Surrogate-model predictions

crystal & case & theory & remark & transition level ε(2−/3−) measured from the VBM [eV] \\
\hline
ferroelectric orthorhombic hafnium dioxide & Na–O complex (Na_{Hf}–O_{Hf}) & surrogate hybrid DFT (HSE06) & shallow levels aren't counted & 1.96 \\